Neural-network predictions for known or invented materials (not calculations)

- amorphous Si89Cu11 oxynitride with 16% N: ML-r2SCAN+rVV10 (remark: a learned potential made the glass) ΔE_form -2.49 eV atom⁻¹
- a-Zr0.56Bi0.44O1.004N0.517: ML-r2SCAN+rVV10 (remark: a learned potential made the glass) ΔE_form -2.18 eV atom⁻¹
- a-Y0.63Hf0.37O0.988N0.465: ML-r2SCAN+rVV10 (remark: a learned potential made the glass) ΔE_form -3.10 eV atom⁻¹
- a-Si0.54Hf0.46O1.15N0.567: ML-r2SCAN+rVV10 (remark: a learned potential made the glass) ΔE_form -2.59 eV atom⁻¹
- amorphous 71.8MgO–28.2Y2O3 (mol%): ML-r2SCAN+rVV10 (remark: a learned potential made the glass) ΔE_form -3.30 eV atom⁻¹
- a-Ga0.6Zr0.3Si0.1O0.68N0.68: ML-r2SCAN+rVV10 (remark: a learned potential made the glass) ΔE_form -1.77 eV atom⁻¹
- amorphous Ba75Ta25 oxide: ML-r2SCAN+rVV10 (remark: a learned potential made the glass) ΔE_form -3.14 eV atom⁻¹
- amorphous Nb42N51C7 at 3.114 g/cm³: ML-r2SCAN+rVV10 (remark: a learned potential made the glass) ΔE_form -0.66 eV atom⁻¹